Rough figures, taken from calculations and perturbed at random

formula  space group  system  functional  charge-state transition level (1-/2-) referenced to the VBM [eV]
alpha-Al2O3  R-3c  Hf on Al's site next to interstitial H  approximate hybrid DFT (HSE06)  8.5